Compound  Space group  Method  Result
LiRh(SeO4)2  P321  ML-HSE06  electronic part of the relative permittivity (εel) 3.5
GdS2Br2  P-1, #2  ML-r2SCAN and r2SCAN+rVV10  electronic part of the relative permittivity (εel) 4.2
Ca3In2Sn3O12  Ia-3d  ML-r2SCAN  electronic part of the relative permittivity (εel) 3.7
CdZn2Te3  Fdd2, #43  ML-r2SCANh  electronic part of the relative permittivity (εel) 7.3
Ag3SbS3  P212121, #19  ML-r2SCAN  electronic dielectric permittivity εel (r2SCAN meta-GGA) 8.0
K2SnBr6  P4/mnc, #128  ML-HSE06  electronic part of the relative permittivity (εel) 3.3
KNaAlF5  P63/m  ML-HSE06  electronic part of the relative permittivity (εel) 1.9
Cs2PaCl6  P21212  ML-HSE06  electronic part of the relative permittivity (εel) 2.8
K2Nd2SiTeO8  P4/nbm  ML-r2SCAN and HSE06  electronic part of the relative permittivity (εel) 3.4
AgCrHfSe4  Cm, #8  ML-HSE06  electronic part of the relative permittivity (εel) 9
KY(SO4)2  C2/c, #15  ML-r2SCAN  electronic part of the relative permittivity (εel) 2.6
C5H9N2O4P  P21  ML-r2SCAN  electronic part of the relative permittivity (εel) 2.6
MnTiCl6  C2/c, #15  ML-HSE06  electronic part of the relative permittivity (εel) 3.9
AlInFe3As14  I-42d  ML-r2SCAN  electronic dielectric permittivity εel (r2SCAN meta-GGA) 23
PdThSe2  P3m1  ML-r2SCAN  electronic dielectric permittivity εel (r2SCAN meta-GGA) 10
Cs6Te4As3Au3S20  P1  ML-r2SCAN and r2SCAN+rVV10  electronic part of the relative permittivity (εel) 5.1